Properties predicted by machine learning for materials that may not exist:

1. B₆Cr₉Fe in I4/m: ML-r²SCAN (remark: without LO-TO splitting) highest zone-center phonon frequency 718 cm⁻¹
2. Mg7Be4Cd2Te9Se4 in Cmc21: ML-r²SCAN (remark: without LO-TO splitting) highest zone-center phonon frequency 457 cm⁻¹
3. Li6Zr6HCl18 in P1: ML-r²SCAN (remark: without LO-TO splitting) highest zone-center phonon frequency 853 cm⁻¹
4. Al₂O₆Sr₃ in R3: ML-r²SCAN (remark: without LO-TO splitting) highest zone-center phonon frequency 864 cm⁻¹